Neural-network predictions for known or invented materials (not calculations):

Task: estimate the ML-HSE06 + SOC result for the junction between In0.75Ga0.25As0.625Sb0.375 and AlxGa1−xSb (x = 0.75), strained to GaSb (110) (remark: this method failed a lab check).
Answer: electron barrier from the first layer into the second 1.18 eV